In0.6875Al0.3125As/In0.75Ga0.25As0.9375P0.0625 on In0.0625Ga0.9375As(001) by ML-HSE06 + SOC (remark: this method failed a lab check) → conduction band offset (In0.75Ga0.25As0.9375P0.0625 relative to In0.6875Al0.3125As) -0.36 eV
Hg0.6875Zn0.25Cd0.0625Te/HgMgTe (56.25% Hg) interface on CdTe(001) by ML-HSE06 + SOC (remark: this method failed a lab check) → conduction band offset (Hg0.5625Mg0.4375Te relative to Hg0.6875Zn0.25Cd0.0625Te) 0.46 eV
Si/InAlP (31.25% In) interface on Ge(001) by ML-HSE06 + SOC (remark: this method failed a lab check) → conduction band offset (In0.3125Al0.6875P relative to Si) 0.58 eV
AlGaAs (62.5% Al)/ZnCdSe (18.75% Zn) interface on AlAs(001) by ML-HSE06 + SOC (remark: this method failed a lab check) → conduction band offset (Zn0.1875Cd0.8125Se relative to Al0.625Ga0.375As) -0.98 eV
GaAsSb (56.25% Sb)/In0.6875Al0.3125As0.8125Sb0.1875 interface on In0.4375Ga0.5625Sb(001) by ML-HSE06 + SOC (remark: this method failed a lab check) → conduction band offset (In0.6875Al0.3125As0.8125Sb0.1875 relative to GaAs0.4375Sb0.5625) 0.03 eV
GeSn (12.5% Sn)/SiSn (3.125% Sn) interface on Si(110) by ML-HSE06 + SOC (remark: this method failed a lab check) → conduction band offset (Si0.96875Sn0.03125 relative to Ge0.875Sn0.125) 0.11 eV
GaAs0.625Sb0.375/AlAs0.3125Sb0.6875 on MgTe(001) by ML-HSE06 + SOC (remark: this method failed a lab check) → conduction band offset (AlAs0.3125Sb0.6875 relative to GaAs0.625Sb0.375) 0.89 eV
InAs/CdSe interface on InAs(001) by ML-HSE06 + SOC (remark: this method failed a lab check) → conduction band offset (CdSe relative to InAs) 0.29 eV
GaN/In0.125Al0.125Ga0.75N interface on InN(0001) by ML-HSE06 + SOC (remark: this method failed a lab check) → conduction band offset (In0.125Al0.125Ga0.75N relative to GaN) -0.01 eV
In0.375Al0.625As0.375Sb0.625/Al0.5Ga0.5As0.125Sb0.875 interface on In0.25Ga0.75As(001) by ML-HSE06 + SOC (remark: this method failed a lab check) → conduction band offset (Al0.5Ga0.5As0.125Sb0.875 relative to In0.375Al0.625As0.375Sb0.625) 0.01 eV
InAs/Al0.5625Ga0.4375As0.375Sb0.625 on InAs0.8125Sb0.1875(110) by ML-HSE06 + SOC (remark: this method failed a lab check) → conduction band offset (Al0.5625Ga0.4375As0.375Sb0.625 relative to InAs) 0.98 eV
InAlSb (12.5% In)/In0.125Al0.75Ga0.125As0.0625P0.0625Sb0.875 interface on Zn0.625Cd0.375Te(001) by ML-HSE06 + SOC (remark: this method failed a lab check) → conduction band offset (In0.125Al0.75Ga0.125As0.0625P0.0625Sb0.875 relative to In0.125Al0.875Sb) -0.10 eV
GaAsP (12.5% P)/SiGe (53.125% Ge) interface on Si0.5Ge0.5(001) by ML-HSE06 + SOC (remark: this method failed a lab check) → conduction band offset (Si0.46875Ge0.53125 relative to GaAs0.875P0.125) -0.20 eV
CdSSe (12.5% Se)/Al0.75Ga0.25As0.8125P0.1875 interface on InP(001) by ML-HSE06 + SOC (remark: this method failed a lab check) → conduction band offset (Al0.75Ga0.25As0.8125P0.1875 relative to CdS0.875Se0.125) 0.70 eV
SiGe (96.875% Ge)/InAlP (31.25% In) interface on Ge(001) by ML-HSE06 + SOC (remark: this method failed a lab check) → conduction band offset (In0.3125Al0.6875P relative to Si0.03125Ge0.96875) -0.09 eV
GaAs0.5Sb0.5/In0.0625Al0.9375As0.375Sb0.625 on InP(110) by ML-HSE06 + SOC (remark: this method failed a lab check) → conduction band offset (In0.0625Al0.9375As0.375Sb0.625 relative to GaAs0.5Sb0.5) 0.30 eV
Al0.8125Ga0.1875As0.625P0.375/Al0.625Ga0.375As0.8125P0.1875 interface on InAs0.8125Sb0.1875(001) by ML-HSE06 + SOC (remark: this method failed a lab check) → conduction band offset (Al0.625Ga0.375As0.8125P0.1875 relative to Al0.8125Ga0.1875As0.625P0.375) 0.07 eV
AlAsSb (37.5% Sb)/In0.4375Al0.5625As0.75Sb0.25 interface on InP(110) by ML-HSE06 + SOC (remark: this method failed a lab check) → conduction band offset (In0.4375Al0.5625As0.75Sb0.25 relative to AlAs0.625Sb0.375) -0.19 eV
GaAsSb (81.25% Sb)/GaAs interface on InAs0.0625P0.9375(001) by ML-HSE06 + SOC (remark: this method failed a lab check) → conduction band offset (GaAs relative to GaAs0.1875Sb0.8125) -0.47 eV
ZnSe/GaAs0.375P0.625 on MgS(110) by ML-HSE06 + SOC (remark: this method failed a lab check) → conduction band offset (GaAs0.375P0.625 relative to ZnSe) 0.14 eV
InP/GaAsSb (81.25% Sb) interface on InP(001) by ML-HSE06 + SOC (remark: this method failed a lab check) → conduction band offset (GaAs0.1875Sb0.8125 relative to InP) 0.38 eV
AlGaSb (68.75% Al)/InAlP (50% In) interface on AlAs0.375Sb0.625(001) by ML-HSE06 + SOC (remark: this method failed a lab check) → conduction band offset (In0.5Al0.5P relative to Al0.6875Ga0.3125Sb) -0.47 eV
InAlAs (25% In)/InAlAs (50% In) interface on InP(001) by ML-HSE06 + SOC (remark: this method failed a lab check) → conduction band offset (In0.5Al0.5As relative to In0.25Al0.75As) -0.29 eV
In0.8125Ga0.1875As0.375P0.625/HgCdS (50% Hg) interface on GaAs(001) by ML-HSE06 + SOC (remark: this method failed a lab check) → conduction band offset (Hg0.5Cd0.5S relative to In0.8125Ga0.1875As0.375P0.625) -0.73 eV